Estimates, from a fitted model

ML-estimated Debye temperature [K]:
Tb5Al4Si14 (P2_1/c) is 393
LaB2Ru is 392
Au2LuO is 190
YbPb4Au2 is 124
MnPb is 183
LaFe2Sn2 (I4/mmm) is 253
GdAg3 is 190
Hf2HoSi6S6Se is 338